AuInAl (R3̄m), In and Au on each other's sites, charge: 0 by ML-r2SCAN -> site-exchange energy for two neighboring atoms 1.62 eV
Pd₂VSe₆ (P3̄m1), V and Se on each other's sites, charge: 0 by ML-r²SCAN+rVV10 -> site-exchange energy for two neighboring atoms 2.67 eV
Y₅SiSe₄ (Immm), Y and Si on each other's sites, charge: 0 by ML-r2SCAN -> site-exchange energy for two neighboring atoms 6.63 eV
VFe (R3m), Fe and V on each other's sites, charge: 0 by ML-r2SCAN -> site-exchange energy for two neighboring atoms 0.21 eV
CaCd2Sb2 (Pnma), Sb and Cd on each other's sites, charge: 0 by ML-r²SCAN+rVV10 -> site-exchange energy for two neighboring atoms 1.91 eV
SnSi₂O₆ (C2/c), Si and Sn on each other's sites, charge: 0 by ML-r²SCAN+U -> site-exchange energy for two neighboring atoms 3.25 eV
La₆In₂Ga₅Pd (Imm2), Ga and Pd on each other's sites, charge: 0 by ML-r2SCAN -> site-exchange energy for two neighboring atoms 0.14 eV
SrNi₂As₂ (I4/mmm), As and Ni on each other's sites, charge: 0 by ML-r2SCAN -> site-exchange energy for two neighboring atoms 2.62 eV
InNbO₄ (Cmc2₁), In and Nb on each other's sites, charge: 0 by ML-r2SCAN -> site-exchange energy for two neighboring atoms 0.94 eV
Ba₄Cd₄Ge₁₉ (I4̄3m), Ge and Cd on each other's sites, charge: 0 by ML-r2SCAN -> site-exchange energy for two neighboring atoms 0.61 eV
Cs3KBi2O5 (Cm), Bi and Cs on each other's sites, charge: 0 by ML-r2SCAN -> site-exchange energy for two neighboring atoms 1.46 eV
ScNb2AlB4 (P63/mmc), Sc and B on each other's sites, charge: 0 by ML-r2SCAN -> site-exchange energy for two neighboring atoms 6.31 eV
Ta₄CoAs (P4/mcc), Co and Ta on each other's sites, charge: 0 by ML-r2SCAN -> site-exchange energy for two neighboring atoms 2.02 eV
C5H9DyN2O8 (C2221), C and Dy on each other's sites, charge: 0 by ML-r2SCAN -> site-exchange energy for two neighboring atoms 5.31 eV
DyAlO3 (R-3c), Dy and Al on each other's sites, charge: 0 by ML-r²SCAN+U -> site-exchange energy for two neighboring atoms 5.06 eV
Sc₂ZnSiTe₄ (P1̄), Sc and Zn on each other's sites, charge: 0 by ML-r²SCAN+rVV10 -> site-exchange energy for two neighboring atoms 1.40 eV
NiAu₇ (Fm3̄m), Au and Ni on each other's sites, charge: 0 by ML-r2SCAN -> site-exchange energy for two neighboring atoms -0.02 eV
Sr₂CdMgO₂Se₂ (P3m1), Cd and Mg on each other's sites, charge: 0 by ML-r2SCAN -> site-exchange energy for two neighboring atoms -0.02 eV
Nd8Te9 (R-3m), Nd and Te on each other's sites, charge: 0 by ML-r²SCAN+rVV10 -> site-exchange energy for two neighboring atoms 5.40 eV
La6Ir2Al (Pmm2), Al and Ir on each other's sites, charge: 0 by ML-r2SCAN -> site-exchange energy for two neighboring atoms 0.52 eV
MgCaGa4O8 (Imm2), Mg and Ca on each other's sites, charge: 0 by ML-r2SCAN -> site-exchange energy for two neighboring atoms 0.71 eV
Y₃OIn₃Sn₂ (P6̄2m), In and Sn on each other's sites, charge: 0 by ML-r2SCAN -> site-exchange energy for two neighboring atoms 0.33 eV
HgRh (P4/mmm), Hg and Rh on each other's sites, charge: 0 by ML-r2SCAN -> site-exchange energy for two neighboring atoms 0.63 eV
Sr₅GaBi₃Sb₂P₂ (Cc), Ga and Bi on each other's sites, charge: 0 by ML-r2SCAN -> site-exchange energy for two neighboring atoms 1.04 eV
orthorhombic perovskite SmNiO₃, Sm and Ni on each other's sites, charge: 0 by ML-r²SCAN+U -> site-exchange energy for two neighboring atoms 3.72 eV
ScAuGa₂ (R3m), Ga and Au on each other's sites, charge: 0 by ML-r2SCAN -> site-exchange energy for two neighboring atoms 0.32 eV
Ca₂MgInRh₂O₈ (F4̄3m), Ca and In on each other's sites, charge: 0 by ML-r2SCAN -> site-exchange energy for two neighboring atoms 0.96 eV
LaBiHf₂O₇ (Imma), Bi and La on each other's sites, charge: 0 by ML-r2SCAN -> site-exchange energy for two neighboring atoms 0.21 eV
Ag2BO2F (Cmcm), O and Ag on each other's sites, charge: 0 by ML-r2SCAN -> site-exchange energy for two neighboring atoms 2.84 eV
LiBe₂AlS₄ (P2₁/c), Li and S on each other's sites, charge: 0 by ML-r²SCAN+rVV10 -> site-exchange energy for two neighboring atoms 4.56 eV
Au₃F₈ (P2₁/c), Au and F on each other's sites, charge: 0 by ML-r²SCAN+rVV10 -> site-exchange energy for two neighboring atoms 2.74 eV
LaSe (Fm3̄m), Se and La on each other's sites, charge: 0 by ML-r2SCAN -> site-exchange energy for two neighboring atoms 9.32 eV